Values estimated by a neural network for real and hypothetical materials (not calculations)

| crystal | space group | theory | remark | predicted direct gap Eg^dir [eV] |
|---|---|---|---|---|
| K2Ba2Li2GeSe4S3 | P21 | ML-r²SCAN+rVV10 | - | 1.8 |
| Li4Mn2(CS3)3(S2)3 | R3c | ML-r²SCAN+U | - | 0.6 |
| Ca2WTeO8 | I-4 | ML-r2SCAN meta-GGA | - | 3.7 |
| NaV4In2AgO14 | C2/c | ML-HSE06 hybrid DFT | - | 3.6 |
| CaTi2IrO8 | Cmmm | ML-r2SCAN meta-GGA | - | 0.4 |
| Rb2Sm6Al8In3Au6 | Pma2 | ML-r²SCAN+rVV10 | 4f levels left out | 0.4 |
| Rb2CdTeCl6 | R-3 | ML-r²SCAN+rVV10 | - | 2.3 |
| Ca3P2 | Pnma | ML-r²SCAN+rVV10 | - | 1.6 |